{"formula": "amorphous Ga11Ge5Te84", "xc": "ML-r2SCAN+D3", "remark": "a learned potential made the glass", "estimated band gap excluding tail states [eV]": 0.89}
{"formula": "monolayer arsenene on Au(110)", "xc": "ML-r2SCAN+rVV10 with HSE06 band edges", "remark": "this method failed a lab check", "Schottky barrier Φ_n [eV]": 0.65}
{"formula": "cadmium tin phosphide (CdSnP₂)", "sg": "I-42d", "case": "interstitial hydrogen atom, at the allowed chemical potentials that minimize its formation energy", "xc": "ML-r2SCAN+rVV10 with HSE06 band edges", "remark": "further charges may be stable", "midgap formation energy [eV]": 1.17}
{"formula": "LaInTe₃", "sg": "Cmc2₁", "case": "(010) surface, from the bulk band edges", "xc": "ML-hybrid DFT (HSE06)", "VBM depth below vacuum [eV]": 5.76}